Surrogate-model predictions for materials that may not exist.

compound	space group	case	method	remark	charge-state transition level (+/0) under the CBM [eV]
BaZnPF	P4/nmm, #129	La dopant on a Ba site	ML-r²SCAN with HSE06 band edges	further charges may be stable	0.0